Machine-learning estimates, not calculations

crystal	symmetry	system	functional	result
diamond cubic silicon	Fd-3m	lithium in an interstitial position adjacent to vanadium in an interstitial position	ML-hybrid DFT (HSE06)	E_b for E_F = E_v + E_g/2 (energy released on pairing) -0.01 eV
alpha-aluminum oxide	R-3c	chlorine–germanium defect pair (Cl_O–Ge_Al)	estimated hybrid DFT (HSE06)	E_b for (Cl_O–Ge_Al)× from Cl_O• + Ge_Al′ (energy released on pairing) 1.02 eV
rutile titania	P4₂/mnm	germanium–hafnium defect pair (Ge_Ti–Hf_Ti)	estimated hybrid DFT (HSE06)	E_b for neutral pair from neutral constituents (energy released on pairing) -0.07 eV
wurtzite ZnO	P63mc	Si on Zn's site next to interstitial N	surrogate hybrid DFT (HSE06)	E_b for (Si_Zn–Nᵢ)•• from Si_Zn•• + Nᵢ× (energy released on pairing) 0.38 eV
IGZO	P2/m	fluorine–sulfur defect pair (F_O–S_O), ordered alloy	surrogate hybrid DFT (HSE06)	E_b for neutral pair from neutral constituents (energy released on pairing) 0.17 eV
alpha-quartz silicon dioxide	-	sodium–hydrogen defect pair (Na_Si–Hᵢ)	ML-hybrid DFT (HSE06)	E_b for neutral pair from neutral constituents (energy released on pairing) 6.75 eV
hexagonal germania	-	hafnium–lithium defect pair (Hf_Ge–Li_Ge)	ML-estimated hybrid DFT (HSE06)	E_b for (Hf_Ge–Li_Ge)′′ from Hf_Ge× + Li_Ge′′ (energy released on pairing) 0.72 eV
MgO	Fm-3m	In on Mg's site next to Ti on Mg's site	ML-hybrid DFT (HSE06)	E_b for neutral pair from neutral constituents (energy released on pairing) 0.24 eV
2H-aluminum nitride	-	cadmium–selenium defect pair (Cd_Al–Se_N)	ML-estimated hybrid DFT (HSE06)	E_b for (Cd_Al–Se_N)× from Cd_Al′ + Se_N• (energy released on pairing) 0.79 eV
HfO2	Pca21	Li on Hf's site next to a vacancy of Hf	surrogate hybrid DFT (HSE06)	E_b for (Li_Hf–V_Hf)′′′ from Li_Hf′′′ + V_Hf× (energy released on pairing) 1.16 eV
zinc blende gallium(III) arsenide	-	silicon–yttrium defect pair (Si_As–Y_Ga)	estimated hybrid DFT (HSE06)	E_b for (Si_As–Y_Ga)′ from Si_As′ + Y_Ga× (energy released on pairing) -0.12 eV
baddeleyite (zirconium dioxide)	-	scandium–tungsten defect pair (Sc_Zr–W_Zr)	ML-estimated hybrid DFT (HSE06)	E_b for (Sc_Zr–W_Zr)•• from Sc_Zr× + W_Zr•• (energy released on pairing) 0.21 eV
CuAu-I ordered As₂GaIn	-	niobium–zinc defect pair (Nb_Ga–Zn_Ga), ordered alloy	ML-hybrid DFT (HSE06)	E_b for neutral pair from neutral constituents (energy released on pairing) 0.63 eV
hexagonal La2O3	P-3m1	Ca on La's site next to Nb on La's site	ML-estimated hybrid DFT (HSE06)	E_b for (Ca_La–Nb_La)• from Ca_La′ + Nb_La•• (energy released on pairing) 0.47 eV
h-boron nitride	P6₃/mmc	lithium–strontium defect pair (Li_B–Sr_B)	surrogate hybrid DFT (HSE06)	E_b for E_F = E_v + E_g/2 (energy released on pairing) 1.73 eV
c-indium(III) oxide	-	beryllium–magnesium defect pair (Be_In–Mg_In)	estimated hybrid DFT (HSE06)	E_b for (Be_In–Mg_In)•• from Be_In• + Mg_In• (energy released on pairing) 0.83 eV